Predictions of a model fitted to DFT for known or invented materials (not simulated directly)

ML-r²SCAN predicts that the (111) face of CaNaP (P4/nmm, tetragonal) has an ionization potential (IP) of 3.00 eV.
ML-r²SCAN with hybrid band edges gives amorphous BLaO3 on monolayer MoSe2 (remark: a learned potential made the glass; this method failed a lab check) a conduction band offset (BLaO₃ relative to MoSe₂) of 3.23 eV.
ML-r²SCAN with HSE06 band edges gives an Y_Ca center in Y₂CaO₄ (Pnma, orthorhombic) (in the growth that favours it most) (remark: further charges may be stable) a defect formation energy at mid-gap of -1.49 eV.
ML-r²SCAN+rVV10 gives Ca₈P₃NI₄ (R3̄m, rhombohedral) a hole effective mass of 4.2 m0.